Surrogate-model predictions

| Formula | Space group | Case | Theory | Result |
|---|---|---|---|---|
| hafnium zirconium oxide HfZrO4 | No. 7 | nearest-neighbor Re_Zr–H_i pair, ordered alloy | estimated HSE | binding energy of the complex ((Re_Zr–H_i)′′ from Re_Zr′ + H_i′, > 0 is attractive) 0.25 eV |
| h-BN | - | nearest-neighbor As_N–In_B pair | estimated HSE | binding energy of the complex ((As_N–In_B)• from As_N• + In_B×, > 0 is attractive) 0.91 eV |